{"formula": "amorphous Al52Ta31La17 oxide", "xc": "ML-r²SCAN", "remark": "a learned potential made the glass", "formation energy [eV/atom]": -3.20}
{"formula": "amorphous Mg32Al31Ta23Si14 oxide", "xc": "ML-r²SCAN", "remark": "a learned potential made the glass", "formation energy [eV/atom]": -3.00}
{"formula": "amorphous silicon titanium yttrium oxynitride (Ti/(Si+Ti+Y) = 0.39, Y/(Si+Ti+Y) = 0.07, N/(N+O) = 0.38)", "xc": "ML-r²SCAN", "remark": "a learned potential made the glass", "formation energy [eV/atom]": -2.25}
{"formula": "a-Si0.64Sr0.28Sc0.08O1.68", "xc": "ML-r²SCAN", "remark": "a learned potential made the glass", "formation energy [eV/atom]": -3.11}
{"formula": "amorphous La61Si39 oxynitride with 17% N", "xc": "ML-r²SCAN", "remark": "a learned potential made the glass", "formation energy [eV/atom]": -3.09}
{"formula": "amorphous silicon titanium oxynitride (Ti/(Si+Ti) = 0.13, N/(N+O) = 0.13)", "xc": "ML-r²SCAN", "remark": "a learned potential made the glass", "formation energy [eV/atom]": -2.64}
{"formula": "a-Ga0.06As0.16Sb0.45Se0.33", "xc": "ML-r2SCAN+D3", "remark": "a learned potential made the glass", "formation energy [eV/atom]": -0.11}
{"formula": "a-Mg0.31Si0.28La0.21Al0.2O1.48", "xc": "ML-r²SCAN", "remark": "a learned potential made the glass", "formation energy [eV/atom]": -3.17}
{"formula": "amorphous silicon aluminum yttrium oxynitride (Al/(Si+Al+Y) = 0.31, Y/(Si+Al+Y) = 0.05, N/(N+O) = 0.4)", "xc": "ML-r²SCAN", "remark": "a learned potential made the glass", "formation energy [eV/atom]": -2.20}
{"formula": "amorphous titanium silicon oxynitride (Si/(Ti+Si) = 0.35, N/(N+O) = 0.12)", "xc": "ML-r²SCAN", "remark": "a learned potential made the glass", "formation energy [eV/atom]": -2.68}
{"formula": "a-La0.5Si0.42Y0.08O1.71", "xc": "ML-r²SCAN", "remark": "a learned potential made the glass", "formation energy [eV/atom]": -3.45}
{"formula": "a-Si0.1Te0.58Se0.32", "xc": "ML-r2SCAN+D3", "remark": "a learned potential made the glass", "formation energy [eV/atom]": -0.02}